Crystal	Space group	Theory	Result
U2Co2Pt	P4/mbm	ML-r2SCAN	volume 17.0 Å³/atom
ScPd4Ag3	I4/mmm	ML-r2SCAN	states at Fermi level 0.280 per eV per atom